formula; functional; remark; work of separation [J m-2]
Pm-3m KNiF3(110) on P42/ncm AuBr(001); ML-r2SCAN+rVV10; this method failed a lab check; 0.23
orthorhombic Cr3C2 (001)/cubic GaAs (100) stack; ML-r2SCAN+rVV10; this method failed a lab check; 2.83
P4/mbm RbAlF4(001) on C2/c SrAl4O7(110); ML-r2SCAN+rVV10; this method failed a lab check; 0.73
Pmmm KAuO2(010) on Cmc21 SrBi2Ta2O9(100); ML-r2SCAN+rVV10; this method failed a lab check; 0.37
orthorhombic Hf3AlN (001)/orthorhombic Sb2S3 (100) stack; ML-r2SCAN+rVV10; this method failed a lab check; 2.68
hexagonal VB2 (10-11)/rhombohedral Cs2O (0001) stack; ML-r2SCAN+rVV10; this method failed a lab check; 0.58
P63mc InN(11-20) on Ibam SiSe2(110); ML-r2SCAN+rVV10; this method failed a lab check; 0.32
sillenite-type Bi12SiO20 (100)/tetragonal Sr2TiO4 (001) stack; ML-r2SCAN+rVV10; this method failed a lab check; 1.03